Machine-learning estimates, not calculations

cubic praseodymium hexaboride (111)/cubic CoGa(110) was studied in estimated r2SCAN+rVV10, where its work of separation (WoS) equals 2.11 J/m².